Approximate values: calculated results with some random noise added.

For Sb for Si in plane 4 (site 1, with 4 Si as neighbours) at a contact of amorphous Ti0.50Si0.50 on Si, sample 17, the electron injection barrier shift at the approximate HSE06 + spin-orbit coupling level of theory is -0.69 eV.
Within approximate HSE06 + spin-orbit coupling, the electron injection barrier shift for Ga for Si in plane 3 (site 2, with 4 Si as neighbours) at a contact of amorphous Ti0.50Si0.50 on Si, sample 1 comes to about 0.4 eV.
The table lists the approximate r2SCAN (Ansatz, on VASP's structure) electron injection barrier shift for the B-for-Si substitution at plane 5, site 1 (4-fold coordinated by Si) in a-Ti$_{0.50}$Si$_{0.50}$-on-Si contact sample 1 as 0.89 eV.
We report the approximate r2SCAN (VASP, relaxed) electron injection barrier shift for S at film void site 3 (neighbors Hf ×1, Si ×5) in a-Hf$_{0.50}$Si$_{0.50}$/Si contact stack sample #4 as -0.2 eV.
Here the electron injection barrier shift for S for Ge in plane 2 (site 3, with 1 Ti, 3 Ge and 1 Si as neighbours) at a contact of amorphous Ti0.50(Si,Ge)0.50 on Si0.5Ge0.5, wide sample 5 is given by approximate r2SCAN (VASP, relaxed) as -0.06 eV.
At the approximate HSE06 + spin-orbit coupling level, the electron injection barrier shift for a substitutional arsenic impurity at the amorphous-Ti$_{0.33}$Si$_{0.67}$-on-Si contact (sample 2, atomic plane 2, Si site 4, first shell of 1 Ti and 4 Si) is about -0.33 eV.
Question: For the As-for-Ge substitution at plane 3, site 1 (4-fold coordinated by Ge) in a-Ti$_{0.50}$Ge$_{0.50}$-on-Ge contact sample 2, what is the electron injection barrier shift in approximate HSE06 (VASP, unrelaxed)? Answer: -0.6 eV.
If you need the electron injection barrier shift for substitutional B on Si site 4, coordinated by 3 Ti, 1 Ge and 2 Si, in the amorphous layer at the Ti$_{0.50}$(Si,Ge)0.50/Si$_{0.5}$Ge$_{0.5}$ interface (wide sample 9), approximate r2SCAN (Ansatz, unrelaxed) gives about -0.04 eV.
For the electron injection barrier shift for substitutional Sb on Ge site 24 (7 Ti neighbors) in the amorphous Ti$_{0.50}$(Si,Ge)0.50 contact layer on Si$_{0.5}$Ge$_{0.5}$ (wide sample 6), the approximate r2SCAN (VASP, relaxed) value is -0.04 eV.
